compound & space group & functional & pressure derivative of the band gap [meV/GPa] \\
\hline
AgO$_{5}$TiV & C2/c, No. 15 & ML-r2SCAN & -32 \\
Ba2SrLiSeS2 & C2 & ML-r2SCAN+rVV10 & -43 \\
C$_{10}$H$_{6}$CoN$_{6}$NaO$_{8}$ & P-1, No. 2 & ML-r2SCAN+rVV10 & -6 \\
LiYSe2 & R-3m & ML-r2SCAN & -88 \\
CsGeKS$_{2}$Se & C2/c, No. 15 & ML-r2SCAN+rVV10 & 4 \\
Li2Sr2Si2O7 & P6122 & ML-r2SCAN & 51 \\
Ag$_{2}$CaF$_{6}$Ni & P2$_{1}$/c, No. 14 & ML-r2SCAN & -6 \\
CdZrF6 & Cmme & ML-r2SCAN & 39 \\
ordered Cs$_{0.6}$Rb$_{0.4}$AsO$_{2}$ & P-1, No. 2 & ML-r2SCAN & -3 \\
Ti15GeO32 & P-4m2 & ML-r2SCAN & 6 \\
Cr$_{2}$O$_{5}$ & Pmmn, No. 59 & ML-r2SCAN+U+rVV10 & -25 \\
BrFr & Fm-3m, No. 225 & ML-r2SCAN+rVV10 & 141 \\
O$_{36}$SW$_{11}$ & Pmmm, No. 47 & ML-r2SCAN & 22 \\
ordered Bi$_{2}$Se$_{1.5}$S$_{1.5}$ & P2$_{1}$/m, No. 11 & ML-r2SCAN+rVV10 & -40 \\
Cd$_{2}$Li$_{2}$O$_{7}$Si$_{2}$ & P6$_{1}$22, No. 178 & ML-r2SCAN & 37 \\
Cd$_{2}$O$_{8}$V$_{3}$ & Cc, No. 9 & ML-r2SCAN+U & -12 \\